Learned estimates of DFT results for known or invented materials:

Compound & Symmetry & Case & Theory & Remark & Result \\
\hline
V$_3$Ge(110) [Pm-3n]/BN(0001) [P6$_3$/mmc] stack & - & - & ML-r²SCAN+rVV10 with HSE06 band edges & this method failed a lab check & barrier height Φ$_{Bn}$ 1.94 eV \\
Ba$_3$Zn$_3$Al(110) slab & C2/m, monoclinic & - & ML-r2SCAN & - & vacuum work function 2.15 eV \\
HClO$_3$(001) slab & P2$_1$2$_1$2$_1$, orthorhombic & from the bulk band edges & ML-HSE06 & - & E$_{vac}$ − E$_{VBM}$ 9.60 eV \\
Pt$_7$Se$_4$(001) slab & P2$_1$2$_1$2, orthorhombic & - & an ML model of the study of adsorption in HSE06 (starting from r²SCAN's structures) & - & energy of adsorption of CH$_3$ from the Heyd–Scuseria–Ernzerhof (HSE06) functional 0.64 eV \\